{"compound": "Ni2B9Pd9", "space_group": "Cmcm", "method": "ML-DFT-r2SCAN", "formation energy [eV/atom]": -0.13}
{"compound": "Sr2SnO4", "space_group": "P3m1", "method": "ML-r2SCAN+rVV10", "formation energy [eV/atom]": -2.64}
{"compound": "Pa2ZnC2", "space_group": "I4/mmm", "method": "ML-DFT-r2SCAN", "formation energy [eV/atom]": -0.43}
{"compound": "CdMoS2", "space_group": "R3m", "method": "ML-r2SCAN+rVV10", "formation energy [eV/atom]": -0.70}
{"compound": "Y3Fe2Ni57Sb14", "space_group": "P-3m1", "method": "ML-DFT-r2SCAN", "formation energy [eV/atom]": -0.15}
{"compound": "Nb37Ge21Sb2C8", "space_group": "P63/mcm", "method": "ML-r2SCAN+rVV10", "formation energy [eV/atom]": -0.59}
{"compound": "KAu2Sn", "space_group": "Pnma", "method": "ML-DFT-r2SCAN", "formation energy [eV/atom]": -0.34}
{"compound": "Na4CdOF4", "space_group": "Cm", "method": "ML-DFT-r2SCAN", "formation energy [eV/atom]": -2.52}